Rough figures, taken from calculations and perturbed at random

| compound | symmetry | case | functional | energy barrier for migration along [0 0 1] [eV] |
|---|---|---|---|---|
| Al₂O₃ | R3̄c, no. 167 | diffusion of interstitial hafnium, corundum, charge state +2 | approximate r²SCAN | 3.19 |